Machine-learning estimates, not calculations

monoclinic HfO2, Br-on-O substitution as a nearest neighbour of the Si-on-Hf substitution / estimated HSE06 / binding energy, neutral complex from neutral partners: 2.01 eV
cubic GaAs, Nb occupying one Ga site next to Se at a site normally held by As / ML-estimated HSE06 / binding energy evaluated at the valence band's top: -0.67 eV
wurtzite AlN, Ge_Al-Ta_Al complex / surrogate HSE06 / binding energy of the pair in charge state 0: 1.6 eV
monoclinic ZrO2, complex of substitutional F on the O sublattice and interstitial Zr / surrogate HSE06 / binding energy of the pair in charge state -2: 0.95 eV
4H-SiC, Te_C-O_i pair / estimated HSE06 / binding energy of the neutral pair: 2.1 eV
beta-Ga2O3 in C2/m, Mo_Ga-Ti_Ga pair / surrogate HSE06 / binding energy (positive if they attract) (Mo_Ga(0) + Ti_Ga(0) → Mo_Ga–Ti_Ga(0)): 0.05 eV
α-Al2O3, Ag in place of one Al atom next to substitutional S on the O sublattice / ML-estimated HSE06 / complex binding energy, Ag_Al(-2) + S_O(0) → Ag_Al–S_O(-2): 0.62 eV
h-BN, antimony on the boron site paired with substitutional yttrium on the boron sublattice / ML-HSE06 / Fermi-level-dependent binding energy at mid-gap: 0.59 eV
diamond (carbon), substitutional N next to a vanadium interstitial / ML-HSE06 / binding energy (positive = bound) for neutral pair from neutral constituents: 3.8 eV
CuAu-I ordered InGaAs2 in P-4m2, interstitial N atom in the first coordination shell of the W_Ga substitutional defect, an ordered alloy / ML-predicted HSE06 / Fermi-level-dependent binding energy at mid-gap: 0.88 eV
HfSiO4 in I41/amd, Mn_Hf substitution paired with N on the O site / estimated HSE06 / reaction energy gain for Mn_Hf(0) + N_O(+1) → Mn_Hf–N_O(+1): 1.14 eV
rhombohedral LaAlO3 in R-3c, C replacing a La atom next to In substituting for Al / ML-HSE06 / complex binding energy, C_La(+2) + In_Al(0) → C_La–In_Al(+2): 0.48 eV
Hf0.5Zr0.5O2 in hafnia's polar orthorhombic form, with Hf and Zr in alternate (001) planes, nearest-neighbour configuration of Sc on the Zr sublattice and the Si_Hf substitutional defect / estimated HSE06 / pair binding energy at total charge 0: 0.32 eV
α-quartz SiO2, 1NN complex of a vacant Si site with substitutional Sn on the Si site / estimated HSE06 / binding energy (attraction positive) for Sn_Si(0) + v_Si(-1) → Sn_Si–v_Si(-1): 2.68 eV
2H-MoS2 in P63/mmc, silicon atom occupying a molybdenum site beside a Re_Mo substitution / estimated HSE06 / binding energy (positive if they attract) (Re_Mo(+1) + Si_Mo(-1) → Re_Mo–Si_Mo(0)): 0.39 eV
wurtzite ZnO, Mg on Zn's site next to Ta on Zn's site / surrogate HSE06 / binding energy (positive if they attract) (Mg_Zn(0) + Ta_Zn(+1) → Mg_Zn–Ta_Zn(+1)): 0.01 eV